- Cs2SnW3O12 (C2): ML-r2SCAN meta-GGA optical dielectric constant calculated with r2SCAN 4.14
- F7 Sc1 Sn1 (Imma, #74): ML-r2SCAN meta-GGA high-frequency dielectric constant 2.08
- BaSi6N8 (Imm2): ML-HSE06 hybrid DFT high-frequency dielectric constant 4.29
- Mg1 N2 O6 (P4_2/mnm, #136): ML-r2SCAN meta-GGA high-frequency dielectric constant 2.60